Estimated by a model fitted to DFT

Within estimated HSE06, a complex of substitutional tungsten on the boron sublattice and a V_N vacancy in hexagonal BN is found to have an energy gain upon W_B(+1) + v_N(+1) → W_B–v_N(+2) of 2.2 eV.
Within surrogate HSE06, a single Br atom replacing N as a nearest neighbour of substitutional Al on the Ga site in hexagonal GaN is found to have a binding energy with the Fermi level at mid-gap of 0 eV.
Au on Si's site next to Pd on Si's site in Si-I was studied in ML-estimated HSE06, where its neutral-state association energy equals 1.51 eV.
The Mn_Al-Si_Al pair in w-AlN was studied in ML-estimated HSE06, where its binding energy (positive if they attract) (Fermi level at the valence band's top) equals -1.09 eV.